Estimated by a model fitted to DFT

Crystal & Functional & Work of separation [J/m²] \\
\hline
P63/mmc AuSn(0001) on P6/mmm YCo5(0001) & ML-r²SCAN+rVV10 & 3.1 \\
Co$_{2}$AlSi$_{2}$(0001) (P-3m1)/ZrRh$_{3}$(100) (Pm-3m) junction & ML-r²SCAN+rVV10 & 4.6 \\
PbBr$_{2}$(001) (Pnma)/TlSe(100) (I4/mcm) junction & ML-r²SCAN+rVV10 & 0.3 \\
Ti$_{3}$AlC(100) (Pm-3m)/NdZn(100) (Pm-3m) junction & ML-r²SCAN+rVV10 & 2.8 \\